Values estimated by a neural network for materials that may not exist (not first-principles results)

When a nitrogen atom occupying a selenium lattice site in monoclinic InSbSe (Cm) (Δμ at the growth limit of lowest defect ΔH_f) is calculated with ML-r2SCAN+rVV10 with HSE06 band edges (remark: further charges may be stable), the formation energy for E_F in the middle of the band gap is 2.51 eV.
We ran ML-r2SCAN with HSE06 band edges on a hafnium atom occupying a zinc lattice site in monoclinic Ag₂Zn₃F₈ (C2/m) (Δμ at the growth limit of lowest defect ΔH_f) (remark: further charges may be stable) and found that its formation energy for E_F in the middle of the band gap is 1.78 eV.